Learned estimates of DFT results for materials that may not exist (not calculations).

[ML-HSE06 with spin–orbit coupling] Zn₀.₅Hg₀.₅Se/Ga₀.₃₇₅In₀.₆₂₅As, coherently strained to (001)-oriented Zn₀.₂₅Cd₀.₇₅Se (remark: this method failed a lab check): valence band step from the second layer to the first layer = -0.4 eV
[ML-r2SCAN] Mn3FeGe3 (Pm), (11-1) surface: surface energy γ = 1.2 J/m2
[ML-r2SCAN+rVV10] ReNbO₆ (P2₁/m): shear modulus μ = 47 GPa
[ML-r2SCAN+rVV10 with HSE06 band edges] δ-Ni₂Si(100) on top of SrC₂O₅(100) [Pnma] (remark: this method failed a lab check): electron barrier height = 2.6 eV